Estimates for ideal, clean interfaces

compound & theory & remark & work of separation W$_{sep}$ [J/m2] \\
\hline
hexagonal titanium (10$\bar{1}$0) on top of tetragonal trinickel phosphide (110) & ML-predicted r2SCAN+rVV10 & - & 4.29 \\
orthorhombic ditungsten carbide (010) on top of tetragonal ditantalum silicide (101) & ML-predicted r2SCAN+rVV10 & - & 5.2 \\
MAX-phase V$_{2}$GaC (0001) on top of tin selenide (100) (Pnma) & ML-predicted r2SCAN+rVV10 & this method failed a lab check: work of separation & 2.56 \\
cubic Nb$_{3}$Pt (100) on top of cubic carbon (110) & ML-predicted r2SCAN+rVV10 & this method failed a lab check: work of separation & 4.91 \\
rock-salt neodymium monotelluride (100) on top of CsCl-type PrCd (100) & ML-predicted r2SCAN+rVV10 & - & 1.41 \\
P42/nmc HgI2(001) on R-3m ScAlCO(01-12) & ML-predicted r2SCAN+rVV10 & - & 0.46 \\
monoclinic niobium ditelluride (10$\bar{1}$) on top of orthorhombic zirconium monosilicide (010) & ML-predicted r2SCAN+rVV10 & - & 1.02 \\
bcc tantalum (100) on top of rhombohedral barium hexafluorogermanate (01$\bar{1}$2) & ML-predicted r2SCAN+rVV10 & this method failed a lab check: work of separation & 1.29 \\
pyrochlore bismuth iridate (100) on top of orthorhombic Nb$_{2}$B$_{3}$ (010) & ML-predicted r2SCAN+rVV10 & - & 4.11 \\
hexagonal cobalt (0001) on top of tetragonal Sr$_{4}$P$_{2}$O (101) & ML-predicted r2SCAN+rVV10 & this method failed a lab check: work of separation & 1.71 \\
cubic iron(II,III) oxide (110) on top of hexagonal manganese antimonide (10$\bar{1}$0) & ML-predicted r2SCAN+rVV10 & - & 1.55 \\
Fm-3m Ir(111) on P6222 NbGe2(10-11) & ML-predicted r2SCAN+rVV10 & - & 4.09 \\